{"formula": "Se7O6F30", "sg": "R-3", "xc": "ML-HSE06", "estimated band gap [eV]": 5.80}
{"formula": "C6H10O3N2·H2O", "sg": "P1, no. 1", "xc": "ML-HSE06", "estimated band gap [eV]": 6.14}
{"formula": "Ba24Mo7SO48", "sg": "Fm-3m", "xc": "ML-HSE06", "estimated band gap [eV]": 3.06}
{"formula": "C6H8CaN2O4S", "sg": "Cmcm", "xc": "ML-HSE06", "estimated band gap [eV]": 4.36}
{"formula": "CaGa7Hg3BiO16", "sg": "P2_1, no. 4", "xc": "ML-HSE06", "estimated band gap [eV]": 3.06}
{"formula": "PbMnF6", "sg": "R-3m, no. 166", "xc": "ML-HSE06", "estimated band gap [eV]": 3.87}
{"formula": "CoMoPdO4", "sg": "P-1, no. 2", "xc": "ML-DD-RSH-CAM with spin-orbit coupling", "estimated band gap [eV]": 1.58}
{"formula": "Zn3Bi4S9", "sg": "C2/m, no. 12", "xc": "ML-HSE06", "estimated band gap [eV]": 1.80}
{"formula": "SrCa4(PO4)3F", "sg": "P21/m", "xc": "ML-HSE06", "estimated band gap [eV]": 7.35}
{"formula": "CsSc10Te4S", "sg": "R-3m", "xc": "ML-HSE06", "estimated band gap [eV]": 0.00}
{"formula": "YTaO4", "sg": "Aem2, no. 39", "xc": "ML-HSE06", "estimated band gap [eV]": 4.66}
{"formula": "Cs2CuMnSe4", "sg": "Fddd, no. 70", "xc": "ML-HSE06", "estimated band gap [eV]": 0.00}
{"formula": "LaCoBMn2", "sg": "I4mm, no. 107", "xc": "ML-HSE06", "estimated band gap [eV]": 0.00}
{"formula": "Ce4Ga8O15(AlO4)2", "sg": "P321, no. 150", "xc": "ML-HSE06", "estimated band gap [eV]": 3.59}
{"formula": "SnLaAlO4", "sg": "Imma", "xc": "ML-HSE06", "estimated band gap [eV]": 2.33}
{"formula": "V2InNiAgTe6", "sg": "Cm, no. 8", "xc": "ML-HSE06", "estimated band gap [eV]": 0.12}
{"formula": "K2CuAsO4", "sg": "P21/m", "xc": "ML-HSE06", "estimated band gap [eV]": 3.37}
{"formula": "Ca2P6O17", "sg": "P21", "xc": "ML-HSE06", "estimated band gap [eV]": 7.54}
{"formula": "Ca2Bi2Te5", "sg": "P-3m1, no. 164", "xc": "ML-HSE06", "estimated band gap [eV]": 1.27}
{"formula": "V4AuSe5S3", "sg": "R-3m, no. 166", "xc": "ML-HSE06", "estimated band gap [eV]": 0.00}
{"formula": "SrCoCr4S8", "sg": "P2_13, no. 198", "xc": "ML-HSE06", "estimated band gap [eV]": 1.98}
{"formula": "Rb8Zn11GeS16", "sg": "C2, no. 5", "xc": "ML-HSE06", "estimated band gap [eV]": 3.05}
{"formula": "Te9Mo4Pt3", "sg": "Pmm2, no. 25", "xc": "ML-HSE06", "estimated band gap [eV]": 0.00}
{"formula": "KPo3O9", "sg": "C2/m, no. 12", "xc": "ML-HSE06", "estimated band gap [eV]": 0.05}
{"formula": "NdYO3", "sg": "R-3c, no. 167", "xc": "ML-GW (G0W0@r2SCAN)", "remark": "4f levels left out", "estimated band gap [eV]": 6.52}
{"formula": "ordered Hg0.2Zn0.8Se", "sg": "R3m, no. 160", "xc": "ML-HSE06", "estimated band gap [eV]": 1.45}
{"formula": "NaCo2VS4", "sg": "P-42m, no. 111", "xc": "ML-HSE06", "estimated band gap [eV]": 1.80}
{"formula": "CdSc2O4", "sg": "Ama2, no. 40", "xc": "ML-G0W0 with spin-orbit coupling", "estimated band gap [eV]": 4.58}
{"formula": "NiCrS2", "sg": "I2_12_12_1, no. 24", "xc": "ML-HSE06", "estimated band gap [eV]": 0.84}
{"formula": "Cu3PTe2S2", "sg": "Cmm2, no. 35", "xc": "ML-HSE06", "estimated band gap [eV]": 0.46}
{"formula": "Y2Ta2Be2Ge3O15", "sg": "P-1, no. 2", "xc": "ML-HSE06", "estimated band gap [eV]": 3.97}
{"formula": "(N2H5)(BF4)", "sg": "C2/c", "xc": "ML-HSE06", "estimated band gap [eV]": 8.80}